Properties predicted by machine learning for real and hypothetical materials.

When the interface of La$_{0.5}$Y$_{0.5}$LuO$_{3}$ with Ba$_{0.5}$Sr$_{0.5}$TiO$_{3}$ on a (001) LaScO$_{3}$ substrate is calculated with an ML model of a dielectric-dependent hybrid+SOC (remark: this method failed a lab check), the hole barrier from the first layer into the second is 0.03 eV.
When In substituting for Cd in tetragonal Cd$_{4}$Te$_{3}$Se (P$\bar{4}$m2, No. 115) is calculated with ML-HSE06 (remark: further charges may be stable), the transition level above valence band (0/-1) is 1.67 eV.
When a-(Y$_{0.9}$Al$_{0.1}$)$_{2}$O$_{3}$ is calculated with ML-r2SCAN+rVV10 (remark: a learned potential made the glass), the density is 4.96 g/cm³.
When monoclinic BCoO(PO$_{4}$) (P2$_{1}$/c, No. 14) is calculated with ML-r2SCAN+U, the bulk modulus is 114 GPa.